Crystal & Method & Remark & Average distance between bonded atoms [Å] \\
\hline
amorphous Co59H41 at 1.881 g/cm³ & ML-r²SCAN+rVV10 & a learned potential made the glass & 2.13 \\
a-Si21C46H33 (at.%, mass density 1.795 g cm⁻³) & ML-r²SCAN+rVV10 & a learned potential made the glass & 1.80 \\